# Output of a DFT surrogate for possibly hypothetical materials (not simulated directly)

[ML-r2SCAN on a learned potential's paths] YbAu2As2 (I4/mmm), Yb migration by the vacancy mechanism, path: the easiest: migration energy = 1.97 eV
[ML-r2SCAN on a learned potential's paths] Ru4Al13 (C2/m), Al migration by the interstitial mechanism, path: the easiest: migration energy = 0.51 eV
[ML-r2SCAN on a learned potential's paths] TaRu3 (Pm-3m), Ru diffusing interstitially, path: the easiest: migration energy = 0.44 eV
[ML-HSE06 on a learned potential's paths] Co2O3 (R-3c), migration of the O vacancy, ion charge: -2, path: the easiest: migration energy = 2.32 eV
[ML-r2SCAN+U on a learned potential's paths] MgTiO3 (R-3), O migration by the vacancy mechanism, charge: -2, path: the easiest: migration energy = 0.93 eV
[ML-HSE06 on a learned potential's paths] NbP4 (C2/c), migration of the P vacancy, path: the easiest: migration energy = 0.60 eV
[ML-r2SCAN on a learned potential's paths] Al3YO6 (Ia-3), migration of the O vacancy, ion charge: -2, path: the easiest: migration energy = 0.79 eV
[ML-r2SCAN+rVV10 on a learned potential's paths] Sn3Bi2As6 (R-3m), migration of the As vacancy, path: the easiest: migration energy = 0.83 eV
[ML-HSE06 on a learned potential's paths] SrSi6N8 (Imm2), Si migration by the vacancy mechanism, charge: 3, path: the easiest: migration energy = 2.47 eV
[ML-HSE06 on a learned potential's paths] Sr2MgTi6O17 (C2), migration of the Sr vacancy, ion charge: 2, path: the easiest: migration energy = 1.86 eV
[ML-HSE06 on a learned potential's paths] Ca6ZrO8 (Fm-3m), migration of the O vacancy, ion charge: -2, path: the easiest: migration energy = 1.97 eV
[ML-r2SCAN on a learned potential's paths] W2HfN (Immm), N diffusing interstitially, path: the easiest: migration energy = 1.79 eV
[ML-r2SCAN on a learned potential's paths] antifluorite Ca2Ge, Ca diffusing interstitially, ion charge: 2, path: the easiest: migration energy = 0.61 eV
[ML-r2SCAN on a learned potential's paths] Mg2Ag2Zn (C2/m), Zn diffusing interstitially, path: the easiest: migration energy = 0.24 eV
[ML-r2SCAN on a learned potential's paths] Ti3RuC (Cmcm), migration of the C vacancy, path: the easiest: migration energy = 3.01 eV
[ML-r2SCAN on a learned potential's paths] DyZnAsO (P4/nmm), migration of the Zn vacancy, ion charge: 2, path: the easiest: migration energy = 0.77 eV